Rough figures, taken from calculations and perturbed at random

## monoclinic ZrO2, Ca on Zr's site next to Hf on Zr's site
approximate HSE06 results
fixed-charge binding energy for Ca_Zr(-2) + Hf_Zr(0) → Ca_Zr–Hf_Zr(-2): 0.19 eV

## monoclinic HfO2 (P21/c), Sn_Hf-Sr_Hf complex
approximate HSE06 results
remark: some electrons of Sn_Hf–Sr_Hf(-4) may be the host's own
binding energy of the -4 complex: -0.46 eV

## 4H-SiC (P63mc), Be-on-Si substitution adjacent to the B_Si substitutional defect
approximate HSE06 results
binding energy when E_F lies at mid-gap: -0.53 eV

## Hf0.5Zr0.5O2 in hafnia's polar orthorhombic form, with Hf and Zr in alternate (001) planes, nearest-neighbor pair of the O vacancy and a Ga atom occupying a Hf site
approximate HSE06 results
fixed-charge binding energy (q = -1): 1.4 eV

## wurtzite GaN (P63mc), complex of an extra F atom between lattice sites and a single Ga vacancy at nearest-neighbour separation
approximate HSE06 results
remark: v_Ga–F_i can rearrange into a lower defect; F_i can rearrange into a lower defect
complex binding energy, v_Ga(0) + F_i(+1) → v_Ga–F_i(+1): 3.28 eV